Surrogate-model predictions for possibly hypothetical materials (not calculations):

When Nb3SeS5 in Imm2 is calculated with ML-r²SCAN+rVV10, the estimated band gap is 0.0 eV.
When monoclinic CrH27C17N2ClO7 in #9 is calculated with ML-r²SCAN+rVV10, the estimated band gap is 2.3 eV.
We ran ML-r2SCAN on rhombohedral Ni12Al3SrGe3 in #166 and found that its estimated band gap is 0.0 eV.
We ran ML-r²SCAN+rVV10 on K3VSe4 in I-42m and found that its estimated band gap is 1.5 eV.
When HfCu2Pd in Fm-3m is calculated with ML-r2SCAN, the estimated band gap is 0.0 eV.
When triclinic HgSc2La2CaSe8 in #1 is calculated with ML-r²SCAN+rVV10, the estimated band gap is 1.2 eV.
We ran ML-r2SCAN on BaY3Pd4 in P4/mmm and found that its estimated band gap is 0.0 eV.
We ran ML-r2SCAN on Pd6SnGeSb in P-6 and found that its estimated band gap is 0.0 eV.